Estimates for ideal, clean interfaces

Sm₂O₂S(0001) with a PdHg(110) overlayer by ML-predicted r2SCAN+rVV10 (remark: this method failed a lab check: work of separation) → separation work 0.73 J m⁻²